Machine-learning estimates, not calculations

I-42d ZnGeAs2(100) on I41/a SrMoO4(001) by ML-r²SCAN+rVV10 -> work of separation 0.73 J/m²
Ta(110) on a Ti-terminated Ti₃SiC₂(0001) (312 MAX structure) substrate by ML-r²SCAN+rVV10 (remark: this method has passed no lab check, and failed one on pairs that react) -> work of separation 4.7 J/m²
film of P6₃/mcm Ti₅Si₃(0001) on Fm3̄m PbS(111) by ML-r²SCAN+rVV10 (remark: this method failed a lab check: work of separation) -> work of separation 2.4 J/m²
film of Fd3̄m ZrW₂(111) on P6₃mc ZnO(101̄0) by ML-r²SCAN+rVV10 (remark: this method failed a lab check: work of separation) -> work of separation 2.94 J/m²
film of P6₃/mmc Mg(101̄0) on Cmcm YGe(001) by ML-r²SCAN+rVV10 -> work of separation 1.52 J/m²
P4/mmm FePt(101) on P63/mmc Sc2O2S(0001) by ML-r²SCAN+rVV10 (remark: this method failed a lab check: work of separation) -> work of separation 0.96 J/m²
R32 Ni3Se2(11-20) on Pm-3m HoHg(110) by ML-r²SCAN+rVV10 -> work of separation 2.8 J/m²
film of Cmc2₁ Rb₂Se₃(010) on P4mm PbTiO₃(100) by ML-r²SCAN+rVV10 -> work of separation 0.75 J/m²
film of Pm3̄m ScPd₃(110) on Fm3̄m ThN(111) by ML-r²SCAN+rVV10 -> work of separation 3.92 J/m²
film of Pm3̄n Nb₃Sn(111) on P4/mmm PdHg(110) by ML-r²SCAN+rVV10 -> work of separation 2.79 J/m²
film of Immm Na₂PtO₂(011) on R3̄c Al₂O₃(0001) by ML-r²SCAN+rVV10 -> work of separation 1.7 J/m²
film of P6₃/mmc Ta₂AlC(0001) on Fm3̄m CaF₂(110) by ML-r²SCAN+rVV10 (remark: this method failed a lab check: work of separation) -> work of separation 0.82 J/m²